compound & symmetry & case & method & remark & result \\
\hline
Na4TlY3O8 & R-3m & - & ML-r2SCAN+rVV10 & - & shear modulus G 53 GPa \\
ScNb2Pd & F-43m & neutral Sc vacancy, Sc-rich & ML-r²SCAN & - & defect formation enthalpy ΔHf 2.57 eV \\
Pm-3m CsPbBr3(110) on Pnma GdScO3(001) & - & - & ML-r2SCAN+rVV10 with HSE06 band edges & 4f levels left out & band offset VBM(CsPbBr3) − VBM(GdScO3) 1.83 eV \\
amorphous SiBLaPOx (Si:B:La:P = 46:21:17:16) & - & - & ML-r2SCAN with HSE06's shift & a learned potential made the glass; this method failed a lab check & predicted Eg (Tauc) 6.75 eV \\
amorphous AlHfMgOx (Al:Hf:Mg = 47:35:18) & - & - & ML-r2SCAN+rVV10 & a learned potential made the glass & modulus of elasticity in tension 147 GPa \\
Zn2ScNbO6 & R3 & - & ML-r²SCAN & - & mh 2.60 m_e \\
Ca7CdTi16O40 & Fmm2 & - & ML-r²SCAN & - & CBM effective mass 4.2 m_e \\
β-ScYO3–β-Al0.25Ga1.75O3 heterointerface, (010) orientation, at the in-plane lattice constant of β-Ga2O3 & - & - & an ML model of a dielectric-dependent hybrid with spin–orbit coupling & this method failed a lab check & band offset CBM(β-Al0.25Ga1.75O3) − CBM(β-ScYO3) -1.83 eV \\
monolayer PtS2 on Au(100) & - & - & ML-r2SCAN+rVV10 & - & Wad (unrelaxed) 0.85 J m-2 \\
ScRuRhIn & F-43m & - & ML-r²SCAN & - & K0 167 GPa \\
WSi2N4 monolayer in contact with 1T-TaS2 & - & - & ML-r2SCAN+rVV10 with HSE06 band edges & this method failed a lab check & Schottky barrier height for electrons 2.18 eV \\
Ru & P6_3/mmc & dilute limit of Sc doping & ML-r²SCAN & - & impurity solution energy relative to its pure element -0.11 eV \\
Ac5CuGa3 & P63/mcm & (11-22) surface & ML-r²SCAN & - & surface formation energy 0.76 J m-2 \\
HfS3 & Cmcm & substitutional F impurity at the S site & ML-DD-RSH-CAM & further charges may be stable & E(0/+1) - E_VBM 1.87 eV \\
Ba7CuSn3S2O17 & P-1 & - & ML-r²SCAN & without LO-TO splitting & highest Γ-point phonon frequency 937 1/cm \\
amorphous Tm0.6Al0.4O1.5–3C-SiC interface & - & - & ML-r2SCAN with hybrid band edges & a learned potential made the glass; this method failed a lab check; 4f levels left out & conduction-edge offset (barrier for electrons) 2.93 eV \\
In0.375Al0.3125Ga0.3125As/In0.875Ga0.125As0.625P0.375 on InP(110) & - & - & ML-HSE06 with spin–orbit coupling & this method failed a lab check & band offset CBM(In0.875Ga0.125As0.625P0.375) − CBM(In0.375Al0.3125Ga0.3125As) -0.23 eV \\
K2CaPaS4 & P2/m & - & ML-r2SCAN+rVV10 & - & CBM effective mass 3.4 m_e \\
Na4Sn3O8 & R-3m & - & ML-r²SCAN & - & predicted electronic band gap 2.91 eV \\
BaAgP (10-12) on a BaSnO3 (110) substrate & - & - & ML-r2SCAN+rVV10 with HSE06 band edges & - & band offset VBM(BaAgP) − VBM(BaSnO3) 3.12 eV \\
amorphous Sn77Zn12Co11 oxide & - & - & ML-r2SCAN+rVV10 & a learned potential made the glass & material density 6.44 g/cc \\
Al0.375Ga0.625Sb–In0.8125Al0.1875As0.9375Sb0.0625 heterointerface, (001) orientation, at the in-plane lattice constant of InAs0.8125Sb0.1875 & - & - & ML-HSE06 with spin–orbit coupling & this method failed a lab check & band offset CBM(In0.8125Al0.1875As0.9375Sb0.0625) − CBM(Al0.375Ga0.625Sb) -0.97 eV \\
Li2CO3 (001) (zabuyelite type)/Fe (110) interface & - & - & ML-r2SCAN+rVV10 with HSE06 band edges & - & Schottky barrier height for electrons 3.53 eV \\
Ba3P2 & Ia-3 & - & ML-r2SCAN+rVV10 & - & mh 4.7 m_e \\